Neither calculated nor measured, every value below is a machine-learned model's estimate of what the named method would find. Some random noise has been added.

When a defect pair of an arsenic-on-oxygen substitution and a vanadium interstitial defect in hexagonal La2O3 (P-3m1) is treated with ML-HSE, the binding energy (positive if they attract) (between neutral defects) is 3.8 eV.
Note that the ML-HSE complex binding energy (positive if bound) for neutral pair from neutral constituents for a vanadium-on-aluminum substitution adjacent to an antimony-on-oxygen substitution in alpha-alumina is 4.79 eV.
The predicted binding energy (energy released on pairing) for neutral pair from neutral constituents for the Ru(La)–V(O) center in A-lanthanum oxide, using ML-HSE, is 1.5 eV.
The ML-HSE value of the pairing energy (neutral pair from neutral constituents, positive means attraction) for the S–Li complex (S_O–Li_i) in rhombohedral perovskite lanthanum aluminate is 0.3 eV.
Within ML-HSE, the binding energy (drop in energy from two distant neutral defects to one neutral pair) for a single vanadium atom replacing Te immediately neighbouring a single Ni adatom in single-layer MoTe2 comes to about 1.8 eV.
If ML-HSE is used for O on P's site next to Sb on Ga's site in zinc-blende GaP (F-43m), the resulting pair binding energy (neutral pair from neutral constituents, positive means attraction) is 1.72 eV.
ML-HSE puts the pair binding energy (neutral defects, > 0 is attractive) for the Ru–Pd complex (Ru_i–Pd_B) in zinc-blende boron arsenide at 1.8 eV.
Here the pairing energy (isolated defects minus complex) for neutral defects for As on P's site next to N on P's site in zinc-blende InP (F-43m) is given by ML-HSE as 0.7 eV.
